ML-HSE06 hybrid DFT gives Si0.7La0.3O1.323N0.352 glass (remark: a learned potential made the glass) an estimated gap with tail states of 4.62 eV.
ML-r2SCAN+D3 gives Si10As7Sb21Se62 glass (remark: a learned potential made the glass) an estimated E_gap (excl. tail states) of 1.77 eV.
ML-HSE06 hybrid DFT predicts that Ga21Se19S60 glass (remark: a learned potential made the glass) has an estimated E_gap (excl. tail states) of 2.12 eV.
ML-HSE06 hybrid DFT predicts that (SiO2)0.84(MgO)0.16 glass (remark: a learned potential made the glass) has an estimated gap with tail states of 5.74 eV.
ML-HSE06 hybrid DFT predicts that Ge22As18Se60 glass (remark: a learned potential made the glass) has an estimated E_gap (excl. tail states) of 2.22 eV.
ML-HSE06 hybrid DFT gives Si0.64Al0.31Y0.05O1.213N0.404 glass (remark: a learned potential made the glass) an estimated gap with tail states of 4.69 eV.
ML-r2SCAN+D3 predicts that amorphous Ge41Si42S17 (remark: a learned potential made the glass) has an estimated E_gap (excl. tail states) of 1.50 eV.
ML-HSE06 hybrid DFT gives (SiO2)0.806(Al2O3)0.075(TiO2)0.118 glass (remark: a learned potential made the glass) an estimated gap with tail states of 4.73 eV.
ML-r2SCAN+D3 predicts that amorphous Ge20Sb5Te67Se8 (remark: a learned potential made the glass) has an estimated E_gap (excl. tail states) of 0.97 eV.
ML-r2SCAN+D3 predicts that Ge20Sb13Te67 glass (remark: a learned potential made the glass) has an estimated E_gap (excl. tail states) of 0.91 eV.
ML-r2SCAN meta-GGA predicts that (Al2O3)0.835(SiO2)0.165 glass (remark: a learned potential made the glass) has an estimated gap with tail states of 4.18 eV.
ML-HSE06 hybrid DFT gives Ga21Mg15Se10S54 glass (remark: a learned potential made the glass) an estimated E_gap (excl. tail states) of 3.02 eV.
ML-HSE06 hybrid DFT gives amorphous Si70Mg18Y12 oxynitride with 21% N (remark: a learned potential made the glass) an estimated gap with tail states of 4.70 eV.
ML-r2SCAN meta-GGA predicts that Si0.75Sc0.25O0.997N0.585 glass (remark: a learned potential made the glass) has an estimated gap with tail states of 3.13 eV.
ML-HSE06 hybrid DFT gives amorphous Ge10Si25As26Sb39 (remark: a learned potential made the glass) an estimated E_gap (excl. tail states) of 1.46 eV.
ML-HSE06 hybrid DFT predicts that Si0.54Sc0.32La0.14O0.979N0.527 glass (remark: a learned potential made the glass) has an estimated gap with tail states of 4.22 eV.
ML-r2SCAN meta-GGA gives (SiO2)0.6(TiO2)0.4 glass (remark: a learned potential made the glass) an estimated gap with tail states of 3.33 eV.
ML-HSE06 hybrid DFT predicts that Al24As76 glass (remark: a learned potential made the glass) has an estimated E_gap (excl. tail states) of 2.20 eV.
ML-HSE06 hybrid DFT predicts that Si0.7Sr0.23Ti0.07O1.077N0.462 glass (remark: a learned potential made the glass) has an estimated gap with tail states of 3.49 eV.
ML-HSE06 hybrid DFT gives Ge10Sb19S71 glass (remark: a learned potential made the glass) an estimated E_gap (excl. tail states) of 2.43 eV.
ML-r2SCAN+D3 predicts that Si4As7Sb10Se25S54 glass (remark: a learned potential made the glass) has an estimated E_gap (excl. tail states) of 1.69 eV.
ML-r2SCAN+D3 gives amorphous As14Si6S80 (remark: a learned potential made the glass) an estimated E_gap (excl. tail states) of 2.36 eV.
ML-r2SCAN meta-GGA gives amorphous Mn91Sr9 oxide (remark: a learned potential made the glass) an estimated gap with tail states of 2.14 eV.
ML-HSE06 hybrid DFT predicts that (SiO2)0.758(Y2O3)0.143(Al2O3)0.099 glass (remark: a learned potential made the glass) has an estimated gap with tail states of 5.82 eV.